Estimates from a network trained on simulations (not simulated directly):

* amorphous Sn80In16Ga4 oxide: ML-r2SCAN+rVV10 (remark: a learned potential made the glass) E-modulus 126 GPa
* amorphous Al66Si21Zr13 oxide: ML-r2SCAN+rVV10 (remark: a learned potential made the glass) E-modulus 129 GPa
* melt-quenched amorphous In-Al-Ga-O (cation ratio In:Al:Ga = 57:39:4): ML-r2SCAN+rVV10 (remark: a learned potential made the glass) E-modulus 119 GPa
* melt-quenched amorphous AlLaON (34.3 at.% Al, 8 at.% La, 46.2 at.% O and 11.5 at.% N): ML-r2SCAN+rVV10 (remark: a learned potential made the glass) E-modulus 135 GPa
* melt-quenched amorphous Se-Zn-Te-As (23 at.% Zn, 23 at.% Te and 11 at.% As, balance Se): ML-r2SCAN+rVV10 (remark: a learned potential made the glass) E-modulus 24 GPa
* melt-quenched amorphous hafnium silicon zirconium aluminum oxide (Hf0.67Si0.12Zr0.11Al0.1O1.95): ML-r2SCAN+rVV10 (remark: a learned potential made the glass) E-modulus 139 GPa
* melt-quenched amorphous SiBZrON (24.1 at.% Si, 12.6 at.% B, 2.8 at.% Zr, 36.3 at.% O and 24.2 at.% N): ML-r2SCAN+rVV10 (remark: a learned potential made the glass) E-modulus 108 GPa
* melt-quenched amorphous titanium boron aluminum oxide (Ti0.6B0.27Al0.13O1.8): ML-r2SCAN+rVV10 (remark: a learned potential made the glass) E-modulus 103 GPa